La3SbO4Cl4 (Pmm2), at 300 K
functional: ML-r²SCAN
median heat-carrier lifetime: 4.5 ps

orthorhombic ZrYKO4 (Pmc21, No. 26), evaluated at temperature T = 300 K
functional: ML-r²SCAN
median heat-carrier lifetime: 6.1 ps

rhombohedral ErRbO2 (R-3m, No. 166), evaluated at temperature T = 300 K
functional: ML-r²SCAN
median heat-carrier lifetime: 9.2 ps

hexagonal MoGd2O5 (P63/mmc, No. 194), evaluated at temperature T = 300 K
functional: ML-r²SCAN
median heat-carrier lifetime: 12.9 ps

orthorhombic ScNaBr4 (Pbcn, No. 60), evaluated at temperature T = 300 K
functional: ML-r2SCAN+rVV10
median heat-carrier lifetime: 5.7 ps

monoclinic NbSbO4 (C2/m, No. 12), evaluated at temperature T = 300 K
functional: ML-r2SCAN+U
median heat-carrier lifetime: 3.48 ps

rhombohedral NiCoTa2O6 (R-3, No. 148), evaluated at temperature T = 300 K
functional: ML-r²SCAN
median heat-carrier lifetime: 11.7 ps

C16H12BrNO3 (P-1), at 300 K
functional: ML-r²SCAN
median heat-carrier lifetime: 5.2 ps

monoclinic Zn3TeS2 (Cc, No. 9), evaluated at temperature T = 300 K
functional: ML-r²SCAN
median heat-carrier lifetime: 93 ps

orthorhombic Cr6Li2Na4O21 (Pnma, No. 62), evaluated at temperature T = 300 K
functional: ML-r²SCAN
median heat-carrier lifetime: 3.41 ps

CuGa3Te2Se2 (P-4m2), at 300 K
functional: ML-r²SCAN
median heat-carrier lifetime: 49 ps

HfTiPtSe6 (C2/m), at 300 K
functional: ML-r2SCAN+rVV10
median heat-carrier lifetime: 28.5 ps

hexagonal strontium oxide chloride (P63mc, No. 186), evaluated at temperature T = 300 K
functional: ML-r2SCAN+rVV10
median heat-carrier lifetime: 6.2 ps

tetragonal TaHfInO6 (P42nm, No. 102), evaluated at temperature T = 300 K
functional: ML-r²SCAN
median heat-carrier lifetime: 16.8 ps

hexagonal CuY3SiS7 (P63, No. 173), evaluated at temperature T = 300 K
functional: ML-r²SCAN
median heat-carrier lifetime: 10.9 ps

orthorhombic TeS2O8 (Fdd2, No. 43), evaluated at temperature T = 300 K
functional: ML-r²SCAN
median heat-carrier lifetime: 3.61 ps

Eu4OI6 (P63mc), at 300 K
functional: ML-r2SCAN+rVV10
median heat-carrier lifetime: 10.8 ps

triclinic AmLu2ErLa2O9 (P-1, No. 2), evaluated at temperature T = 300 K
functional: ML-r2SCAN+U
median heat-carrier lifetime: 17.8 ps

Zn2CuBr2F4 (Pm), at 300 K
functional: ML-r²SCAN
median heat-carrier lifetime: 6.2 ps

monoclinic SnBaSb2Se8 (C2/m, No. 12), evaluated at temperature T = 300 K
functional: ML-r2SCAN+rVV10
median heat-carrier lifetime: 3.39 ps

monoclinic Au2CdS4 (C2, No. 5), evaluated at temperature T = 300 K
functional: ML-r²SCAN
median heat-carrier lifetime: 29.2 ps

trigonal NiMg2O4 (P31, No. 144), evaluated at temperature T = 300 K
functional: ML-r2SCAN+U
median heat-carrier lifetime: 13.6 ps

La4Mg5Sc6Se20 (Fdd2), at 300 K
functional: ML-r²SCAN
median heat-carrier lifetime: 11.3 ps

hexagonal MnFrCl3 (P63/mmc, No. 194), evaluated at temperature T = 300 K
functional: ML-r2SCAN+U+rVV10
median heat-carrier lifetime: 3.94 ps

trigonal Pt7HfO16 (P3121, No. 152), evaluated at temperature T = 300 K
functional: ML-r²SCAN
median heat-carrier lifetime: 50 ps

monoclinic distrontium diborate (P21/c, No. 14), evaluated at temperature T = 300 K
functional: ML-r²SCAN
median heat-carrier lifetime: 8.3 ps

hexagonal SnSc4OSe6 (P63mc, No. 186), evaluated at temperature T = 300 K
functional: ML-r²SCAN
median heat-carrier lifetime: 2.11 ps

tetragonal AlIO4 (I41/a, No. 88), evaluated at temperature T = 300 K
functional: ML-r²SCAN
median heat-carrier lifetime: 6.6 ps

rhombohedral Fe2Cr4HfBa3O15 (R-3m, No. 166), evaluated at temperature T = 300 K
functional: ML-r2SCAN+U
median heat-carrier lifetime: 10.1 ps

orthorhombic ZrGe2B2O8 (Cmcm, No. 63), evaluated at temperature T = 300 K
functional: ML-r²SCAN
median heat-carrier lifetime: 13.9 ps

NbVO4 (C2/m), at 300 K
functional: ML-r2SCAN+U
median heat-carrier lifetime: 12.5 ps

cubic Rh2MnO4 (Fd-3m, No. 227), evaluated at temperature T = 300 K
functional: ML-r2SCAN+U
median heat-carrier lifetime: 46 ps